Machine-learning estimates, not calculations

an orthorhombic RuB2 (100)/rhombohedral RbTmO2 (10-14) stack was studied in ML-r2SCAN+rVV10 (remark: this method failed a lab check: work of separation), where its work of interfacial separation equals 1.1 J m-2.